{"formula": "(112) BaGa2ZnS5 surface", "sg": "I4/mcm, #140", "xc": "ML-r2SCAN", "specific surface energy [J/m2]": 0.4}
{"formula": "Mg12Se8S3O", "sg": "Cm, #8", "xc": "ML-r2SCAN and r2SCAN+rVV10", "static dielectric constant": 7}
{"formula": "P4/mmm TiAlN2(001) [rock salt (100)] on Cc Cu2SiS3(010)", "xc": "ML-r2SCAN+rVV10 with HSE06 band edges", "remark": "this method failed a lab check", "n-type SBH [eV]": 1.2}
{"formula": "ZrNbAl2", "sg": "P4/mmm, #123", "xc": "ML-r2SCAN", "ω_p [eV]": 5.4}
{"formula": "amorphous In57Ga22Zr21 oxide", "xc": "ML-r2SCAN", "remark": "a learned potential made the glass", "total dielectric constant (electronic + ionic)": 17}
{"formula": "junction between ZnO and InAlN (25% In), pseudomorphic on ZnO(10−10)", "xc": "ML-HSE06 + spin-orbit coupling", "remark": "this method failed a lab check", "valence band lineup (first layer measured from the second layer) [eV]": 0.2}
{"formula": "AgPrO2", "sg": "P2_1/c, #14", "case": "Ag_i center, under the most favorable growth conditions for the defect", "xc": "ML-r2SCAN with HSE06 band edges", "remark": "further charges may be stable", "formation energy for E_F in the middle of the band gap [eV]": 1.6}
{"formula": "CsH2PO4 (cesium dihydrogen phosphate)", "sg": "P2_1/c, #14", "case": "H vacancy hopping, ion charge: 3, path: the easiest", "xc": "ML-r2SCAN on a learned potential's paths", "activation energy for migration [eV]": 0.6}
{"formula": "GaP3N6", "sg": "P-1, #2", "xc": "ML-HSE06", "predicted E_gap [eV]": 4.6}
{"formula": "(H3O)NO3 (nitric acid monohydrate)", "sg": "R-3, #148", "xc": "ML-r2SCAN+rVV10", "predicted E_gap [eV]": 4.2}
{"formula": "(011) Sc3ZrN2 surface", "sg": "Pmmn, #59", "xc": "ML-r2SCAN+rVV10", "specific surface energy [J/m2]": 1.8}
{"formula": "Sc2CoO4", "sg": "Pbca", "xc": "ML-r2SCAN", "remark": "without LO-TO splitting", "highest phonon wavenumber at q = 0 (without LO–TO splitting) [1/cm]": 651}